Neural-network predictions for materials that may not exist (not simulated directly)

Zr$_2$MoPd$_4$S$_{10}$ [C2/c] by ML-r2SCAN meta-GGA => m$_h$ 1.90 m0
LaTh2ON3 [C2/c] by ML-r2SCAN+rVV10 => m$_h$ 1.33 m0
CaNpN$_3$ [P2$_1$/c] by ML-r2SCAN meta-GGA => m$_h$ 1.74 m0
K$_4$FeCl$_6$F [F$\bar{4}$3m] by ML-r2SCAN+U+rVV10 => m$_h$ 7.0 m0
CdSe$_2$O$_7$ [P2$_1$/c] by ML-r2SCAN meta-GGA => m$_h$ 10.5 m0
KInW2O8 [P-3m1] by ML-r2SCAN meta-GGA => m$_h$ 4.1 m0
Li$_2$CeAs$_2$ [P$\bar{3}$m1] by ML-r2SCAN+rVV10 => m$_h$ 1.40 m0
S$_{15}$H$_{15}$N$_5$O$_2$ [P$\bar{1}$] by ML-r2SCAN+rVV10 => m$_h$ 8.8 m0
Cr$_2$V$_4$O$_{13}$ [P2$_1$/c] by ML-r2SCAN+U => m$_h$ 16.5 m0
Rb5BiO4F2 [Amm2] by ML-r2SCAN+rVV10 => m$_h$ 7.6 m0
Pb2TcO4 [P42/n] by ML-r2SCAN meta-GGA => m$_h$ 4.7 m0
Zn2SnGeN4 [I-4] by ML-r2SCAN meta-GGA => m$_h$ 1.04 m0